Approximate values: calculated results with some random noise added.

Question: For migration of the Zn_Ni–Va_Ni pair in fluorite-type nickel disilicide (remark: In r2SCAN the search met a form with two or more host atoms on other elements' sites, 3.2 eV under the path's top), what is the highest transition-state energy among solute hops in approximate r2SCAN? Answer: about 3.9 eV.
For reference, the approximate r2SCAN highest transition-state energy among solute hops for migration of the Fe_Y–Va_Y pair in bixbyite yttria (charge state -3, unpaired electrons: 5) is 1.80 eV.
Using approximate HSE06, we find that the highest transition-state energy among solute hops for Cu migration by the vacancy mechanism in MgO (Fm-3m, rock-salt, on Mg's site, paired with a vacancy of Mg, charge -2, unpaired electrons: 1) (remark: The lowest form has the vacancy as far from the guest as the definition allows, so they may repel, and be kept together only by the definition) is 1.57 eV.
The approximate HSE06 number for the highest transition-state energy among solute hops of migration of the C_N–Va_N pair in zinc-blende boron nitride (charge state 0) is about 6.59 eV.
Q: What is the approximate HSE06 highest transition-state energy among solute hops for Hf migration by the vacancy mechanism in TiO2 (I41/amd, anatase, on Ti's site, paired with a vacancy of Ti, charge -4) (remark: The r2SCAN search in 216 sites also met a path whose top is at only about 2.3 eV)? A: 2.94 eV.
Going by approximate r2SCAN, the highest transition-state energy among solute hops for migration of the Zr_Ga–Va_Ga pair in zinc-blende gallium antimonide (charge state -2) should be 0.68 eV.
For reference, the approximate HSE06 highest transition-state energy among solute hops for migration of the S_N–Va_N pair in wurtzite gallium nitride (charge state +2) (remark: The guest and the vacancy have formal charges of one sign, so they may repel, and be kept together only by the definition) is about 4.0 eV.
Method: approximate r2SCAN; property: highest transition-state energy among solute hops; structure: migration of the N_O–Va_O pair in corundum aluminum oxide (charge state +1); value: 1.69 eV.
The approximate HSE06 prediction for the highest transition-state energy among solute hops of migration of the C_O–Va_O pair in hexagonal lanthana (charge state 0) is about 0.86 eV.
If you need the highest transition-state energy among solute hops for migration of the Se_S–Va_S pair in bulk 2H-molybdenum disulphide (charge state 0) (remark: At the highest saddle the closed shell isn't the lowest electronic state; If the spin changes on the way, to 2 unpaired electrons, the barrier in r2SCAN could be as low as 2.49 eV; If the spin changes on the way, to 2 unpaired electrons, the barrier in HSE06 could be as low as 2.41 eV), approximate HSE06 gives about 2.85 eV.
For the highest transition-state energy among solute hops for migration of the Zr_Ga–Va_Ga pair in zinc-blende gallium arsenide (charge state -2), the approximate r2SCAN value is 0.50 eV.
Method: approximate HSE06; property: highest transition-state energy among solute hops; structure: migration of the As_N–Va_N pair in wurtzite gallium nitride (charge state +1); value: about 3.14 eV.
For reference, the approximate r2SCAN highest transition-state energy among solute hops for migration of the S_O–Va_O pair in zircon-type hafnium silicate (charge state 0) (remark: At the highest saddle the closed shell isn't the lowest electronic state) is about 2.9 eV.
With the approximate HSE06 functional, the highest transition-state energy among solute hops for migration of the Ca_Zn–Va_Zn pair in zinc-blende ZnTe (charge state -2) works out to about 0.22 eV.
With exchange and correlation described by approximate r2SCAN, the highest transition-state energy among solute hops for migration of the S_As–Va_As pair in ordered zinc-blende In0.5Ga0.5As (charge state +2) (remark: The search reached its limit of time before it had tried every likely hop, so a lower path is likelier than usual; The guest and the vacancy have formal charges of one sign, so they may repel, and be kept together only by the definition) is 2.26 eV.
As for migration of the Nb_Ta–Va_Ta pair in rock-salt tantalum carbide, the highest transition-state energy among solute hops with approximate r2SCAN comes out at 4.9 eV.
The entry for migration of the Zn_Ga–Va_Ga pair in zinc-blende gallium phosphide (charge state -4) (remark: The guest and the vacancy have formal charges of one sign, so they may repel, and be kept together only by the definition) records the approximate r2SCAN highest transition-state energy among solute hops as 1.6 eV.
In this work, the highest transition-state energy among solute hops for migration of the Ru_Rh–Va_Rh pair in fcc rhodium metal at the approximate r2SCAN level is 1.9 eV.
